Estimated by a model fitted to DFT

1. L12 ThRh3 (100)/cubic NiAl (110): surrogate r2SCAN+rVV10 ideal work of separation (W_sep) 4.29 J m⁻²
2. D022 NbGa3 (001)/orthorhombic SrNbO3 (101): surrogate r2SCAN+rVV10 ideal work of separation (W_sep) 1.95 J m⁻²
3. orthorhombic CuTe (001)/chalcopyrite MgGeP2 (001): surrogate r2SCAN+rVV10 (remark: this method failed a lab check: work of separation) ideal work of separation (W_sep) 0.3 J m⁻²
4. cubic YZn (100)/orthorhombic YGe3 (021): surrogate r2SCAN+rVV10 ideal work of separation (W_sep) 2.69 J m⁻²